Machine-learning estimates, not calculations

* trigonal IrGe4(0001)/hexagonal K3Bi(10-10): ML-estimated r2SCAN+rVV10 (remark: this method failed a lab check: work of separation) work of separation (WoS) 1.03 J/m2
* α-Tl(10-11)/B1 CdO(100): ML-estimated r2SCAN+rVV10 (remark: this method failed a lab check: work of separation) work of separation (WoS) 0.8 J/m2
* P63/mmc Re(10-10) on Imm2 Cu2SnTe3(010): ML-estimated r2SCAN+rVV10 work of separation (WoS) 2.14 J/m2
* F-43m InP(110) on Pca21 HfO2(110): ML-estimated r2SCAN+rVV10 work of separation (WoS) 0.87 J/m2
* C49 HfGe2(010)/orthorhombic BaZnF4(110): ML-estimated r2SCAN+rVV10 (remark: this method failed a lab check: work of separation) work of separation (WoS) 1.35 J/m2
* monoclinic TaSb2(20-1)/rhombohedral Bi3Se4(0001): ML-estimated r2SCAN+rVV10 work of separation (WoS) 0.32 J/m2
* fcc Cu(110)/monoclinic TaTe2(20-1): ML-estimated r2SCAN+rVV10 work of separation (WoS) 1.24 J/m2
* cubic Ti2C(111)/tetragonal MoB(001): ML-estimated r2SCAN+rVV10 work of separation (WoS) 5.43 J/m2
* cubic V3Sn(100)/CuAu-type NbIr(110): ML-estimated r2SCAN+rVV10 work of separation (WoS) 4.58 J/m2
* tetragonal BiOBr(001)/rhombohedral NaLuS2(10-14): ML-estimated r2SCAN+rVV10 work of separation (WoS) 0.45 J/m2
* orthorhombic Cr3C2(101)/hexagonal Nb2AlC(0001): ML-estimated r2SCAN+rVV10 work of separation (WoS) 5.26 J/m2
* Pmn21 AgCd2GaS4(100) on R-3m NaHoS2(0001): ML-estimated r2SCAN+rVV10 work of separation (WoS) 0.51 J/m2
* hexagonal Hf(10-10)/orthorhombic YSi(111): ML-estimated r2SCAN+rVV10 work of separation (WoS) 2.77 J/m2
* cubic FeCo(110)/orthorhombic V3B4(001): ML-estimated r2SCAN+rVV10 work of separation (WoS) 4.84 J/m2
* trigonal SiTe2(0001)/C49 ZrSi2(010): ML-estimated r2SCAN+rVV10 work of separation (WoS) 2.15 J/m2
* F-43m AlP(100) on P4/nmm CaHI(001): ML-estimated r2SCAN+rVV10 work of separation (WoS) 0.33 J/m2
* anti-ThCr2Si2-type La2BiO2(101)/face-centered cubic Pd(110): ML-estimated r2SCAN+rVV10 work of separation (WoS) 2.74 J/m2
* P63mc MoN(11-20) on R3m NiS(10-11): ML-estimated r2SCAN+rVV10 work of separation (WoS) 3.01 J/m2
* full-Heusler Co2FeSi(111)/orthorhombic Pt2Ge3(100): ML-estimated r2SCAN+rVV10 work of separation (WoS) 3.87 J/m2
* body-centered cubic Ta(111)/pyrite CuS2(100): ML-estimated r2SCAN+rVV10 work of separation (WoS) 5.32 J/m2
* cubic YP(100)/orthorhombic Sr3P4(110): ML-estimated r2SCAN+rVV10 (remark: this method failed a lab check: work of separation) work of separation (WoS) 0.77 J/m2
* tetragonal FeNi(100)/monoclinic CoGe(110): ML-estimated r2SCAN+rVV10 work of separation (WoS) 3.84 J/m2
* Fm-3m ThGe(100) on Pm-3m CsPbBr3(110): ML-estimated r2SCAN+rVV10 (remark: this method failed a lab check: work of separation) work of separation (WoS) 0.57 J/m2
* cubic Laves phase MgCu2(110)/tetragonal Mo5Si3(110): ML-estimated r2SCAN+rVV10 work of separation (WoS) 3.49 J/m2
* trigonal Sb2Te(0001)/trigonal Ho2O2Se(0001): ML-estimated r2SCAN+rVV10 (remark: this method failed a lab check: work of separation) work of separation (WoS) 0.28 J/m2
* H-phase Ti2AlN(0001)/4H SiC(0001)A: ML-estimated r2SCAN+rVV10 (remark: this method failed a lab check: work of separation) work of separation (WoS) 5.45 J/m2
* cubic BaMoO3(100)/orthorhombic SrCaSi(001): ML-estimated r2SCAN+rVV10 (remark: this method failed a lab check: work of separation) work of separation (WoS) 2.32 J/m2
* cubic Fe(110)/tetragonal ZrSiS(001): ML-estimated r2SCAN+rVV10 work of separation (WoS) 1.92 J/m2
* Sr(001)/MgB-terminated aluminium diboride-structured MgB2(10−14): ML-estimated r2SCAN+rVV10 (remark: this method has passed no lab check, and failed one on pairs that react) interfacial cleavage energy 1.57 J/m2
* tetragonal NbRu(101)/chalcopyrite AgAlTe2(101): ML-estimated r2SCAN+rVV10 (remark: this method failed a lab check: work of separation) work of separation (WoS) 2.06 J/m2
* P-Ti3AlC(100)/tetragonal Mo2B(211): ML-estimated r2SCAN+rVV10 work of separation (WoS) 4.53 J/m2
* Bi(0001)/Al-terminated 211 MAX-structured Ti2AlN(0001): ML-estimated r2SCAN+rVV10 (remark: this method has passed no lab check, and failed one on pairs that react) interfacial cleavage energy 0.73 J/m2